According to ML-r²SCAN+D4, TiTaBi$_{2}$ (No. 99) has a bulk modulus B$_{0}$ of 43 GPa.

According to ML-r²SCAN, the amorphous Al$_{2}$O$_{3}$–crystalline V$_{3}$TaN$_{4}$ interface (remark: a learned potential made the glass) has an unrelaxed interfacial separation energy per unit area of 1.4 J m⁻².

According to ML-r²SCAN, La4S3 (R-3m) has an estimated bandgap of 0.0 eV.

According to ML-HSE06 + spin-orbit coupling, InAs0.375P0.625/Cd0.0625Mg0.9375S0.6875Se0.3125 on InP(001) (remark: this method failed a lab check) has a conduction band discontinuity ΔE$_{c}$ (positive if higher in Cd$_{0.0625}$Mg$_{0.9375}$S$_{0.6875}$Se$_{0.3125}$) of 1.0 eV.